# Approximate values from a learned model (not first-principles results)

Within ML-r2SCAN+rVV10, Tm2Te3 (Fddd) (at 300 K) is found to have a monoisotopic lattice thermal conductivity of 2.68 W/(m·K). Within ML-r2SCAN meta-GGA, In3La9O27Gd8 (P-62m, no. 189) (for T = 300 K) is found to have a monoisotopic lattice thermal conductivity of 2.59 W/(m·K). SrHfAs2O8 (P-3, no. 147) (for T = 300 K) was studied in ML-r2SCAN meta-GGA, where its monoisotopic lattice thermal conductivity equals 1.01 W/(m·K). BaMgZnSb2 (Cmc21) (at 300 K) was studied in ML-r2SCAN+rVV10, where its monoisotopic lattice thermal conductivity equals 1.71 W/(m·K). GeSn2S6 (C2/c) was studied in ML-r2SCAN meta-GGA, where its isotope-pure κ_ph at T = 300 K, averaged over directions (BTE, r2SCAN) equals 0.75 W/(m·K). trihafnium tetranitride (Hf3N4) (R-3m, no. 166) (for T = 300 K) was studied in ML-r2SCAN meta-GGA, where its monoisotopic lattice thermal conductivity equals 5.1 W/(m·K). AlMnYS4 (Imma, no. 74) (for T = 300 K) was studied in ML-r2SCAN meta-GGA, where its monoisotopic lattice thermal conductivity equals 3.8 W/(m·K). FeLi8Te2H6N4 (P2_1, no. 4) (temperature: 300) was studied in ML-r2SCAN meta-GGA, where its isotope-pure κ_ph at T = 300 K, averaged over directions (BTE, r2SCAN) equals 2.13 W/(m·K). MoCs2O2S2 (Pca2_1, no. 29) (for T = 300 K) was studied in ML-r2SCAN+rVV10, where its monoisotopic lattice thermal conductivity equals 0.56 W/(m·K). Within ML-r2SCAN meta-GGA, Y5ScN6 (C2/m) (at 300 K) is found to have a monoisotopic lattice thermal conductivity of 7.7 W/(m·K). Within ML-r2SCAN+U, Cr11Nb2SrBaO23 (P4_2/mmc, no. 131) (for T = 300 K) is found to have a monoisotopic lattice thermal conductivity of 8.5 W/(m·K). Within ML-r2SCAN meta-GGA, Ga12BaK4P10 (I-43m, no. 217) (temperature: 300) is found to have an isotope-pure κ_ph at T = 300 K, averaged over directions (BTE, r2SCAN) of 4.8 W/(m·K). Within ML-r2SCAN meta-GGA, SnTlF7 (P2_1/c, no. 14) (temperature: 300) is found to have an isotope-pure κ_ph at T = 300 K, averaged over directions (BTE, r2SCAN) of 1.55 W/(m·K). ErSr7SbTeO10 (P2_1/c, no. 14) (for T = 300 K) was studied in ML-r2SCAN meta-GGA, where its monoisotopic lattice thermal conductivity equals 2.55 W/(m·K). Within ML-r2SCAN meta-GGA, P2H9C15SN3O9 (P21/c) (at 300 K) is found to have a monoisotopic lattice thermal conductivity of 1.36 W/(m·K). Within ML-r2SCAN meta-GGA, ZnNd6Sr5SeO18 (Pc, no. 7) (for T = 300 K) is found to have a monoisotopic lattice thermal conductivity of 1.59 W/(m·K).